Estimates for ideal, clean interfaces

Task: estimate the estimated r²SCAN+rVV10 result for Sr3P2O8(01-12) with a LiPb(10-11) overlayer (remark: this method failed a lab check: work of separation).
Answer: work per unit area to separate the interface into two free surfaces 1.03 J m⁻²

Q: What does estimated r²SCAN+rVV10 give for ZnIn2Te4(100) with a cubic NbN(100) overlayer (remark: this method failed a lab check: work of separation)?
A: The work per unit area to separate the interface into two free surfaces is 0.78 J m⁻².

Task: estimate the estimated r²SCAN+rVV10 result for Fm-3m Ni(111) on C2/m Ni3Sn4(100).
Answer: work per unit area to separate the interface into two free surfaces 3.04 J m⁻²

Q: What does estimated r²SCAN+rVV10 give for Cr3C2(001) with a Pd7Se2(10-1) overlayer?
A: The work per unit area to separate the interface into two free surfaces is 3.67 J m⁻².